Surrogate-model predictions

When a pair made of Si at a substitutional site and Be in an interstitial position in Ge is calculated with estimated HSE06, the binding energy (positive means attraction) for (Si_Ge–Be_i)²⁺ from Si_Ge⁰ + Be_i²⁺ is -0.03 eV.